Estimates, from a fitted model

For each compound: ML-estimated zero-frequency dielectric constant; ML-estimated fusion temperature [K]
Be2Ga2S5: 9.3, 1349
NiCl: 6.6, 815
RbH2NbO4 [I-42d, no. 122]: 9.4, 868
Ca0.5Ba0.5MnO3 [Pnma, no. 62]: 36.0, 1840
Fe1.02Te0.4Se0.6: 15.6, 1230
CeO6SiTa: 22.6, 2122
Cr2ZrO8: 12.5, 1190
Li3SbFe0.0047B0.0543O4.089: 10.6, 1499
I2O7: 7.6, 465
MgSiS3: 8.9, 1196
NaLi3SiSe4: 8.2, 971
CaNa2TiO4: 12.2, 1652
Sc2Tc2H6O13: 8.2, 834
Ca2TiO4: 39.6, 2140